Estimates, from a fitted model

Columns: ML-estimated thermal conductivity [W/(m K)]; ML-estimated volume per atom V₀ [Å³]
KNdMo2O8, 2.6, 14.86
Br5O3, 1.4, 24.4
MgSb, 2.9, 27.2
LiY0.2Lu0.8F4, 3.8, 11.66
Cs2WSe4, 0.74, 37.1
Dy4GaSbSe9, 0.62, 24.5
Gd5Bi3, 1.9, 29.9
BaPtS3, 1.8, 24.1
RbS2, 0.9, 30.3
CeOAsSe2 (P4/nmm, tetragonal), 0.9, 21.8
Sc3Al5O12, 11, 9.92
HfSiSn, 23, 19.31
CeFe0.97Bi0.03O3, 4.9, 12.03
CaAg4SeO6, 0.9, 14.52
Tl3Bi2Sb3Te3Se6, 0.48, 29.9
K6GeO4(SeO4), 1.2, 17.52